Estimated by a model fitted to DFT

compound  space group  system  method  remark  result
alpha-Al2O3  R-3c  C on Al's site next to interstitial Na  ML-predicted HSE06  shallow levels aren't counted  thermodynamic charge transition level (0/-2) from the valence band 5.58 eV
monoclinic HfO2  -  Al at a site normally held by Hf immediately neighbouring Be at an interstitial site  estimated HSE06  shallow levels aren't counted  +2/+1 charge-state transition energy above the VBM 0.16 eV
α-quartz SiO2  -  C occupying one O site next to Se on the O sublattice  surrogate HSE06  shallow levels aren't counted  transition level above valence band (+2/+1) 2.2 eV
rhombohedral LaAlO3  R-3c  K on La's site next to interstitial O  surrogate HSE06  shallow levels aren't counted  transition level above valence band (+2/+1) 0.28 eV
2H-WS2  P63/mmc  K-on-W substitution and Se occupying one S site side by side  ML-predicted HSE06  shallow levels aren't counted  transition level above valence band (-2/-3) 1.13 eV
β-Si3N4  -  1NN complex of a single P atom replacing Si with a single S atom replacing N  estimated HSE06  shallow levels aren't counted  transition level above valence band (+2/0) 2.56 eV
h-BN  P63/mmc  N vacancy and F on the N sublattice on neighbouring sites  estimated HSE06  shallow levels aren't counted  +1/0 thermodynamic level (from VBM) 3.39 eV
rock-salt MgO  -  Ga_Mg substitution next to Sc on the Mg site  estimated HSE06  shallow levels aren't counted  position of the +2/0 level above the VBM 5.14 eV